{"formula": "Ca₀.₅Pb₀.₅SnO₃/NaTaO₃ heterojunction on a (001) SrTiO₃ substrate", "xc": "an ML model of a dielectric-dependent hybrid + spin-orbit coupling", "remark": "this method failed a lab check", "electron barrier from the first layer into the second [eV]": -0.28}
{"formula": "LaGaO₃/PbHf₀.₇₅Ti₀.₂₅O₃ heterojunction on a (001) YInO₃ substrate", "xc": "an ML model of a dielectric-dependent hybrid + spin-orbit coupling", "remark": "this method failed a lab check", "electron barrier from the first layer into the second [eV]": -1.30}
{"formula": "Sc₂TiInO", "sg": "P4/mmm", "xc": "ML-r2SCAN", "plasma frequency [eV]": 2.06}
{"formula": "GdY₃Lu₂Rh₂O₁₀", "sg": "P-1", "xc": "ML-HSE06", "predicted band gap [eV]": 2.07}
{"formula": "C2S", "sg": "Pnma", "case": "substitutional Li impurity at the Ca site", "xc": "ML-HSE06", "remark": "further charges may be stable", "transition level above valence band (+1/0) [eV]": 0.18}
{"formula": "Pt(001)–Al-terminated 211 MAX-type Ta₂AlC(0001) interface", "xc": "ML-r²SCAN+rVV10", "remark": "this method failed a lab check", "work of separation [J/m²]": 5.41}
{"formula": "AcCoAl", "sg": "C2/m", "xc": "ML-r2SCAN", "bulk modulus [GPa]": 52}
{"formula": "LaHo3S6", "sg": "P21/m", "case": "(30-1) surface", "xc": "ML-r2SCAN", "remark": "4f levels left out", "ionization energy [eV]": 6.20}
{"formula": "Ba2CaAl2P4", "sg": "C2/m", "case": "Li on Ca's site", "xc": "ML-r²SCAN+rVV10 with HSE06 band edges", "remark": "further charges may be stable", "transition level above valence band (+1/0) [eV]": 0.03}
{"formula": "CaMnHf₂Se₆", "sg": "C2/m", "xc": "ML-r2SCAN", "electronic permittivity by r2SCAN": 7.72}
{"formula": "Cd₄TeSe₃", "sg": "Pmm2", "case": "substitutional Pr impurity at the Cd site", "xc": "ML-r²SCAN+rVV10 with HSE06 band edges", "remark": "further charges may be stable; 4f levels left out", "transition level above valence band (+1/0) [eV]": 1.24}
{"formula": "Ca₂Cu₃O₅", "sg": "Immm", "xc": "ML-r²SCAN+U", "bulk modulus [GPa]": 133}
{"formula": "GaN(0001) contacted by TaSi₂", "xc": "ML-r²SCAN with HSE06 band edges", "remark": "this method failed a lab check", "electron barrier [eV]": 0.70}
{"formula": "SrCd₂ZnO₄", "sg": "Pmn2₁", "case": "neutral vacant Cd site, Cd-rich", "xc": "ML-r2SCAN", "defect formation energy [eV]": 5.12}
{"formula": "Mn₂CdO₄", "sg": "I4₁/a", "case": "(211) surface plane", "xc": "ML-r2SCAN", "ionization energy [eV]": 4.90}
{"formula": "Eu₃Ge₂O₇", "sg": "I4/mmm", "xc": "ML-r2SCAN", "predicted band gap [eV]": 0.00}
{"formula": "Ir₂Pt₆BeGe₃", "sg": "R3m", "case": "(11-20) surface plane", "xc": "ML-r2SCAN", "surface energy [J/m2]": 1.78}
{"formula": "glassy Ge₅₄Sb₂₃Se₂₃", "xc": "ML-r²SCAN+rVV10", "remark": "a learned potential made the glass", "density [g/cm³]": 5.31}
{"formula": "Zn2TeSe", "sg": "P-4m2", "case": "Se on Zn's site", "xc": "ML-r²SCAN+rVV10 with HSE06 band edges", "remark": "further charges may be stable", "transition level above valence band (+1/0) [eV]": 0.24}
{"formula": "CaBi₂F₁₁", "sg": "Ibam", "xc": "ML-r²SCAN+U", "predicted band gap [eV]": 0.00}
{"formula": "Ag(110) contact to single-layer HfS₂", "xc": "ML-r²SCAN+rVV10", "unrelaxed work of separation [J/m²]": 0.82}
{"formula": "Ag(100) on top of Tb₂O₂Te(102), lattice match 2", "xc": "ML-r²SCAN+rVV10 with HSE06 band edges", "remark": "this method failed a lab check; 4f levels left out", "electron barrier [eV]": 0.81}
{"formula": "CoPt(001) on top of SrCN₂(01-12)", "xc": "ML-r²SCAN+rVV10 with HSE06 band edges", "remark": "this method failed a lab check", "electron barrier [eV]": 1.73}
{"formula": "Ca₆Sb₂AsP", "sg": "P2₁/c", "case": "substitutional Sn impurity at the As site, at the chemical potential limit most favorable to the defect", "xc": "ML-r²SCAN+rVV10 with HSE06 band edges", "remark": "further charges may be stable", "formation energy with Fermi level in mid gap [eV]": 1.39}
{"formula": "copper magnesium tin sulfide", "sg": "Cc", "case": "substitutional vanadium impurity at the Sn site, at the chemical potential limit most favorable to the defect", "xc": "ML-r²SCAN with HSE06 band edges", "remark": "further charges may be stable", "formation energy with Fermi level in mid gap [eV]": 0.99}
{"formula": "caesium oxalate", "sg": "P2₁/c", "xc": "ML-r2SCAN", "hole mass [m_e]": 15.0}
{"formula": "Hf₅TiSb₄", "sg": "F-43m", "xc": "ML-PBEsol + spin-orbit coupling", "phonon-limited resistivity at 300 K [μΩ cm]": 77}
{"formula": "ZrPdS₄ bilayer", "xc": "ML-r²SCAN+rVV10", "remark": "this method failed a lab check", "work of separation [J/m²]": 0.314}
{"formula": "crystalline PdMo on an a-HfSiO₄ substrate, interfacial oxygen 2 nm⁻²", "xc": "ML-r2SCAN", "remark": "a learned potential made the glass; this method failed a lab check", "effective work function [eV]": 4.79}
{"formula": "GaGeAsSe", "sg": "P3m1", "xc": "ML-r²SCAN+rVV10", "mean electron mass [m_e]": 0.247}
{"formula": "Ru(10-10) contact to single-layer WSSe (S side down)", "xc": "ML-r²SCAN+rVV10 with HSE06 band edges", "remark": "this method failed a lab check", "electron barrier [eV]": 0.71}
{"formula": "Ca6Se5S", "sg": "C2/m", "xc": "ML-r2SCAN", "remark": "without LO-TO splitting", "top optical phonon [cm-1]": 256}